Read every value below as a machine-learned estimate of what the stated method would give, not as a calculation or measurement. Some random noise has been added.

Estimated DFT-HSE06 complex binding energy for neutral pair from neutral constituents (energy cost of separating the pair) for Li in an interstitial position complexed with Sc in an interstitial position in quartz-type germanium dioxide: about 0.49 eV.
Q: What is the estimated DFT-HSE06 binding energy of the complex for neutral pair from neutral constituents (positive if bound) for P on Te's site next to interstitial Ta in zinc-blende CdTe (F-43m)? A: 2.3 eV.
At the estimated DFT-r2SCAN level, the best-site segregation energy (interface minus semiconductor interior) for an extra Ni atom between lattice sites placed at the Sn (white tin)-on-Si (111) interface (remark: an idealized interface) is about -0.97 eV.
In the estimated r2SCAN+rVV10 description of the Ni (111)-on-Ta-ended TaN (0001) (ε-TaN type) interface carrying an amount of F equivalent to 0.38 ML (remark: this method has passed no lab check, and failed one on pairs that react), the work of separation (relaxed separated slabs minus the joined interface, per unit area, with the impurity on its preferred side) is 1.62 J/m².
Estimated work of separation (relaxed, with the impurity staying on whichever surface gives the lower energy) for an interface holding Ti at an areal density of 5.2 nm^-2 between Be (0001) and B-ended aluminium diboride-type TaB2 (0001) (remark: not checked against measurements) (estimated DFT-r2SCAN): 2.1 J/m².
Method: estimated r2SCAN+rVV10; property: relaxed work of adhesion; structure: a film of NiAl (110) on fluorite-type NiSi2 (110) with 3.9e14 atoms/cm² of O at the interface (remark: this method has passed no lab check, and failed one on pairs that react); value: 2.17 J/m².
If you need the binding energy (positive if they attract) (between neutral defects) for a bismuth substitutional on zinc adjacent to an antimony substitutional on zinc (Bi(Zn)–Sb(Zn)) in zinc blende ZnTe, estimated DFT-HSE06 gives 1.05 eV.
Applied to Al on Ga's site next to interstitial Mo in wurtzite GaN (P63mc), estimated DFT-HSE06 gives the binding energy (positive if they attract) (between neutral defects) as 1.0 eV.
With the estimated DFT-HSE06 functional, the interstitial binding energy (relative to the existing neutral cluster and a distant neutral interstitial, positive if bound) for diamond-cubic germanium containing interstitial Ni attached to a dopant-vacancy complex of composition Sb4V works out to about 1.4 eV.
In estimated DFT-HSE06, the binding energy (positive if they attract) (between neutral defects) associated with Co on Ge's site next to Ni on Si's site in zinc-blende SiGe (F-43m, an ordered alloy) is about 0.46 eV.
Estimated DFT-r2SCAN puts the impurity-modified work of separation for Ni (001) on fluorite-type CaF2 (111) with 1.1e15 Cl atoms per square centimetre where the two meet (remark: not checked against measurements) at about 0.0 J/m².
This section concerns the Bi (0001)/V-ended 211 MAX-type V2AlC (0001) interface with an amount of F equivalent to 0.57 ML (remark: not checked against measurements), whose film-substrate work of separation (including relaxation, with the impurity remaining on the surface where it is more stable) in estimated DFT-r2SCAN is about 1.1 J/m².
Within estimated DFT-r2SCAN, the dopant segregation energy for the a-PrYO3/Ge (001) interface with a substitutional Se atom (remark: an idealized interface; a learned potential made the glass) comes to -3.19 eV.
What does estimated DFT-HSE06 give for the complex binding energy (neutral pair from neutral constituents, energy cost of separating the pair) of vanadium at an interstitial site adjacent to a substitutional Pt dopant in diamond cubic Si? 2.0 eV.
Turning to a fluorine atom occupying a silicon lattice site next to an yttrium atom occupying a silicon lattice site in zinc-blende SiGe (F-43m, ordered alloy structure), the estimated DFT-HSE06 pair binding energy (positive if bound) for neutral defects amounts to 2.8 eV.
Here the binding energy (positive if they attract) (between neutral defects) for a defect pair of Bi replacing Ga and a Sb vacancy in GaSb-I is given by estimated DFT-HSE06 as 2.9 eV.
Turning to the (Pt_i–Y_Si) defect complex in diamond cubic Si, the estimated DFT-HSE06 pair binding energy (neutral pair from neutral constituents, energy cost of separating the pair) amounts to 2.81 eV.
For NiAl (110) deposited over 9.2e14 atoms/cm² of F on fluorite-type CoSi2 (110) (remark: not checked against measurements), we find the estimated DFT-r2SCAN relaxed work of separation to be 0.2 J/m².
